Estimates, from a fitted model

For each compound: ML-estimated volume per atom V₀ [Å³]; ML-estimated formation enthalpy [eV/at.]; ML-estimated linear thermal expansion coefficient [10⁻⁶/K]
B1 Ga1 Ho1: 16.3, -0.67, 10.6
Ba2 Ga1 O6 Ta1: 13.2, -3.10, 9.0
La₁.₉₈Sr₀.₀₂O₂S: 19.6, -3.63, 10.9
As4 W1: 18.4, -0.12, 8.5
As1 B2 F5 O1 Pd1 S2: 16.1, -1.83, 20.2
Ag1 Ca1 O4 P1: 12.9, -2.48, 12.5
Sr3ZnB6O13: 11.8, -2.87, 14.8
CsNaSi3O7: 14.8, -2.96, 15.1
ZrP2S6: 24, -0.81, 16.4
Ag6 Cl1 F3 I7 Mo2: 27, -0.70, 23.5
Li3 O6 Tb1 W2: 10.2, -2.37, 13.7
Ba2 Bi1 F4 O4 V1: 16.0, -3.05, 13.5
NdDy2BiBr2O5: 18.0, -2.92, 12.5
H6 Li2 N1 P3 S12 Sn4: 19.3, -0.46, 18.6
ScB6O12: 11.1, -2.79, 5.9
W4Se9Br8: 28, -0.45, 25.3
Cr₄MgB₄H₆C₂O₁₈: 9.7, -2.01, 9.9
Ba1 Na2 O12 P4: 13.5, -2.69, 18.8
Ge1 In1 P3: 21, -0.17, 8.0
Au2 Y1: 20, -0.81, 14.0
Nd2Zn5Ru: 18.8, -0.40, 14.2
N1 O2 S4 Sm5: 20, -2.74, 10.2
Bi3 K5 Si1: 38, -0.45, 30.0
Fe5 Mn1 O13 Y3: 11.7, -2.56, 7.9